These calculated values have been blurred a little, so none is exact

## cubic O3Sc2, defect pair of Si incorporated on the Sc sublattice and Si incorporated on the Sc sublattice
approximate HSE06 results
remark: the host may rearrange around Si_Sc–Si_Sc(+4)
binding energy Eb for Fermi level at the host's own trapped hole's level (> 0 is attractive): 0.78 eV

## tetragonal SrTiO3 [I4/mcm], interstitial H next to interstitial H
approximate HSE06 results
remark: sensitive to the host's soft mode; the perfect host can distort, which the reference lacks
binding energy Eb for Fermi level at the host's own trapped hole's level (> 0 is attractive): -0.37 eV

## GaInO4Zn [P2/m, No. 10], defect pair of N incorporated on the O sublattice and a vacant Ga site, ordered alloy
approximate HSE06 results
remark: v_Ga can rearrange into a lower defect
binding energy Eb for N_O^{0} + Va_Ga^{3-} ⇌ (N_O-Va_Ga)^{3-} (> 0 is attractive): -0.53 eV

## C [Fd-3m, No. 227], defect pair of a substitutional Al dopant and a substitutional N dopant
approximate HSE06 results
(−/2−) double acceptor level above the valence band: 5.13 eV

## ordered Hf0.5Zr0.5O2 [Pc, No. 7], defect pair of La incorporated on the Zr sublattice and Si incorporated on the Hf sublattice, ordered alloy
approximate HSE06 results
binding energy Eb for La_Zr^{-} + Si_Hf^{0} ⇌ (La_Zr-Si_Hf)^{-} (> 0 is attractive): 1.24 eV

## zinc-blende AsGa, Te–vacancy pair moving on the As sublattice, q = +2
approximate r²SCAN results
remark: The guest and the vacancy have formal charges of one sign, so they may repel, and be kept together only by the definition; The lowest form's or the saddle's largest moves, in the smaller cell and then in HSE06, add up to over 0.8 Å, so HSE06's value is less sure
barrier to long-range migration in three dimensions: 2.54 eV

## rock-salt MgO, N diffusing interstitially, q = +1, unpaired electrons: 2
approximate HSE06 results
barrier to long-range migration in three dimensions: 3.04 eV

## bulk 2H-S2W, Ca diffusing interstitially, q = +2
approximate HSE06 results
remark: r2SCAN's barrier changed by -0.29 eV from the smaller supercell to the larger, so it may not be converged in the cell's size
barrier to migration along the (0 0 1) plane: 1.97 eV

## 4H-CSi [P63mc, No. 186], defect pair of the C self-interstitial and the C self-interstitial
approximate HSE06 results
(2+/+) double donor level above the valence band: 0.08 eV

## β-Ga2O3 [C2/m], Zr on Ga's site next to interstitial O
approximate HSE06 results
(2+/+) double donor level above the valence band: 0.98 eV

## C-type O3Y2, defect pair of Ge incorporated on the Y sublattice and Si incorporated on the Y sublattice
approximate HSE06 results
remark: the host may rearrange around Ge_Y–Si_Y(+4)
binding energy Eb for Ge_Y^{+} + Si_Y^{2+} + h⁺ ⇌ (Ge_Y-Si_Y)^{4+} (> 0 is attractive): 0.61 eV

## c-In2O3, defect pair of C incorporated on the O sublattice and Mg incorporated on the In sublattice
approximate HSE06 results
remark: C_O–Mg_In(+5) may not be converged; C_O–Mg_In(+3) has rearranged away from the named sites
(5+/3+) transition level below the conduction band: 0.14 eV